In place of calculations or measurements, all entries below give a machine-learned model's estimate of what the named method would yield. Some random noise has been added.

The entry for N at an interstitial site and a substitutional C atom on neighbouring sites in germanium records the ML-predicted HSE06 pair stabilization energy (energy saved by combining two neutral defects into a neutral complex) as about 1.3 eV.
Method: ML-predicted r2SCAN+rVV10; property: separation energy per unit area (after relaxation, impurity kept on the side that minimizes the energy); structure: Pd(001) on MoO2(100) (tugarinovite structure) with 4.3e14 P atoms per square centimetre between them (remark: this method has passed no lab check, and failed one on pairs that react); value: about 1.2 J/m².
The value we adopt for the ML-predicted HSE06 pairing energy (isolated neutral defects minus neutral pair, positive if bound) of a complex of the B interstitial and the Co-on-Ge substitution at nearest-neighbour separation in SiGe (F-43m) is 3.26 eV.
Q: What is the ML-predicted r2SCAN best-site segregation energy (interface minus semiconductor interior) for a substitutional As atom at the interface between HfGe and Ge(110) (remark: an idealized interface)? A: -1.19 eV.
Q: What is the ML-predicted r2SCAN work of adhesion (energy per area to part the interface into relaxed surfaces, leaving the impurity where the energy is lower) for In(101) on Al-ended Ta2AlC(0001) (211 MAX structure) with C at a dose of 7.2e14 cm^-2 where the two meet (remark: not checked against measurements)? A: 0.7 J/m².
Modelling the Co_i defect and substitutional S on the O site in adjacent positions in the TiO2 (P42/mnm) lattice with ML-predicted HSE06, one finds that the pair binding energy (neutral charge states, negative if unbound) is about 0.7 eV.
For a system consisting of an extra vanadium atom between lattice sites at the interface between amorphous ErLaO3 and Si(001) (remark: an idealized interface; a learned potential made the glass), the ML-predicted r2SCAN interface segregation energy is -5.0 eV.
Next is the V_Si defect and a single N interstitial on neighbouring sites in zircon, ZrSiO4 (remark: all defects neutral), where ML-predicted HSE06 puts the pairwise binding energy at 8.3 eV.
With ML-predicted r2SCAN, the minimum segregation energy (interface minus semiconductor interior, at the most favourable site) for the Ru_i defect located at the Si(001)/TaC boundary (remark: an idealized interface) is -2.78 eV.
Note that the ML-predicted r2SCAN segregation energy (energy change on moving the dopant from inside the semiconductor to its most stable interface site) for an extra Ti atom between lattice sites where TiSi meets Ge(110) (remark: an idealized interface) is -2.51 eV.
In the case of the complex formed when the Pt_i defect joins the vacancy-centred BiV cluster in Si (Fd-3m), the interstitial detachment energy (cost of moving the added interstitial far from the cluster, all species neutral) from ML-predicted HSE06 is 3.9 eV.
For a system consisting of an interstitial F atom bound to a cluster of four In substituted next to a vacancy in Si (remark: all defects neutral), the ML-predicted HSE06 interstitial trapping energy is 2.3 eV.
The interfacial segregation energy for an interface between amorphous ScTaO4 and SiGe(001) containing substitutional Mg (remark: an idealized interface; a learned potential made the glass), according to ML-predicted r2SCAN, is -1.8 eV.
Method: ML-predicted HSE06; property: stepwise interstitial binding energy; structure: the Ni_i defect held at the ZnV complex in silicon (remark: all defects neutral); value: 3.19 eV.
The short answer is that the ML-predicted r2SCAN+rVV10 relaxed interfacial work of separation for corundum-type Ga2O3(0001) covered first with 14.0 O atoms per square nanometre and then with Ni(111) (remark: this method failed a lab check: a work of adhesion's change between two substrates) is 1.2 J/m².
Within ML-predicted r2SCAN+rVV10, the relaxed separation work for Sn(100)/lithium niobate-type LiTaO3(11-20) with 2.5 O atoms per square nanometre between film and substrate (remark: this method failed a lab check: a work of adhesion's change between two substrates) comes to 1.1 J/m².
Our ML-predicted HSE06 estimate of the binding energy (cost of moving the two defects far apart, all species neutral) for Bi occupying one Se site and the O interstitial side by side in zinc-blende ZnSe is 1.3 eV.
